Rough figures, taken from calculations and perturbed at random

rutile GeO2 [P42/mnm], N on O's site next to Si on Ge's site; approximate HSE06 (remark: N_O–Si_Ge(+5) may not be converged; N_O–Si_Ge(+4) has rearranged away from the named sites); ε(+5/+4) − E_v: 0.33 eV
alpha-quartz SiO2 [P3221, no. 154], complex formed by a Zr substitutional on Si and a C substitutional on O; approximate HSE06 (remark: C_O–Zr_Si(-1) has rearranged away from the named sites); ε(0/-1) − E_v: 4.03 eV
ferroelectric orthorhombic HfO2, complex formed by an O monovacancy and a Zr substitutional on Hf; approximate HSE06; ε(-1/-2) − E_v: 5.79 eV
ZnSe, complex formed by a Se monovacancy and a Cl substitutional on Se; approximate HSE06 (remark: the host may rearrange around Cl_Se–v_Se(+1)); ε(+3/+1) − E_v: 0.95 eV